Surrogate-model predictions

compound & functional & remark & work of separation W$_{sep}$ [J m⁻²] \\
\hline
P63/mmc Ti3SiC2(0001) on P63/mmc MoS2(0001) & ML-estimated r²SCAN+rVV10 & this method failed a lab check: work of separation & 3.01 \\